Estimates for ideal, clean interfaces

{"formula": "film of CaSnF₆ (011̄2) on NiSi₃P₄ (101)", "xc": "ML-r2SCAN+rVV10", "work of separation [J/m²]": 0.58}
{"formula": "film of Li₃P (101̄0) on Bi₂Se₃ (0001)", "xc": "ML-r2SCAN+rVV10", "work of separation [J/m²]": 0.38}
{"formula": "film of NbIr₃ (100) on Ni (110)", "xc": "ML-r2SCAN+rVV10", "work of separation [J/m²]": 4.94}
{"formula": "film of Ir (110) on VP (101̄0)", "xc": "ML-r2SCAN+rVV10", "work of separation [J/m²]": 4.32}
{"formula": "film of HfN (100) on SrTl (100)", "xc": "ML-r2SCAN+rVV10", "work of separation [J/m²]": 1.42}
{"formula": "film of Ta₂Se₃ (101̄) on ZnSiO₃ (110)", "xc": "ML-r2SCAN+rVV10", "remark": "this method failed a lab check: work of separation", "work of separation [J/m²]": 0.65}
{"formula": "film of Zr₅Si₃ (101̄0) on YZn (110)", "xc": "ML-r2SCAN+rVV10", "work of separation [J/m²]": 2.75}
{"formula": "film of LaMg (110) on ZnSe (110)", "xc": "ML-r2SCAN+rVV10", "remark": "this method failed a lab check: work of separation", "work of separation [J/m²]": 1.71}